{"compound": "GdVO4", "space_group": "P-1", "method": "ML-HSE06 hybrid DFT", "clamped-ion dielectric permittivity ε(∞)": 3.99}
{"compound": "CuMgTiNbO6", "space_group": "R-3", "method": "ML-r2SCAN+U", "estimated energy band gap [eV]": 1.45}